Surrogate-model predictions

We ran estimated r2SCAN on Mo migration by the interstitial mechanism in WSe2 (space group P63/mmc) (bulk 2H, charge +2) and found that its migration barrier is 1.35 eV.